Surrogate-model predictions

InGaZnO4 (P2/m), Ta replacing In adjacent to F replacing O (TaIn–FO), long-range-ordered alloy
functional: ML-estimated HSE06
E_bind for (F_O–Ta_In)^••• formed from F_O^• + Ta_In^•• (positive = bound): -0.61 eV

4H-SiC, C vacancy adjacent to F replacing Si (VC–FSi)
functional: ML-predicted HSE06
E_bind for (F_Si–V_C)^••• formed from F_Si^• + V_C^•• (positive = bound): 1.44 eV

alpha-Al2O3 (R-3c), Ge on Al's site next to W on Al's site
functional: ML-predicted HSE06
E_bind for Fermi level at the conduction band minimum (positive = bound): -0.44 eV

ZnTe, F at an interstitial site adjacent to P replacing Te (F_i–P_Te)
functional: surrogate HSE06
E_bind for neutral pair from neutral constituents (positive = bound): 1.12 eV

diamond-cubic Ge (Fd-3m), C on Ge's site next to F on Ge's site
functional: estimated HSE06
E_bind for neutral pair from neutral constituents (positive = bound): 0.94 eV

AlN, Hf replacing Al adjacent to Ga replacing N (HfAl–GaN)
functional: ML-predicted HSE06
E_bind for (Ga_N–Hf_Al)^••••• formed from Ga_N^•••• + Hf_Al^• (positive = bound): -1.46 eV

zinc-blende ZnS, Zr replacing Zn adjacent to Si replacing Zn (ZrZn–SiZn)
functional: estimated HSE06
E_bind for Fermi level at the valence band maximum (positive = bound): -1.54 eV

Si, substitutional Te adjacent to substitutional Ag (TeSi–AgSi)
functional: ML-predicted HSE06
E_bind for Fermi level in the middle of the gap (positive = bound): 1.68 eV